compound  symmetry  system  theory  swap energy ΔE_swap for two nearby atoms [eV]
ZnCu₂PdTi  P2₁/m  Cu/Zn site exchange, charge: 0  ML-r2SCAN  -0.06
MnBa₂B₆O₁₂  R3̄  Ba/Mn site exchange, charge: 0  ML-r2SCAN+U  1.99
RuMoSc₄Ca₄  Cmmm  Ca/Ru site exchange, charge: 0  ML-r2SCAN  2.08
YSn2  I4/mmm  Sn and Y on each other's sites, charge: 0  ML-r2SCAN  2.47
InNiO₃  P2₁/c  In/Ni site exchange, charge: 0  ML-r2SCAN+U  1.16
Cu₃PSe₄  I4̄2m  Cu/P site exchange, charge: 0  ML-r2SCAN  1.86
Zn₂Ge₃O₈  C2/m  Zn/Ge site exchange, charge: 0  ML-r2SCAN+U  1.52
LiK₃Ge₄  P1̄  K/Li site exchange, charge: 0  ML-r2SCAN  0.85
PaSnS₂  P1  Sn/Pa site exchange, charge: 0  ML-r2SCAN  2.16
AlNi₅As₂  Immm  As/Ni site exchange, charge: 0  ML-r2SCAN  2.22
Mn₂Ac₂BaO₇  I4/mmm  Mn/Ac site exchange, charge: 0  ML-r2SCAN+U  4.26
KInSe2  I-42d  In and K on each other's sites, charge: 0  ML-r2SCAN+rVV10  2.07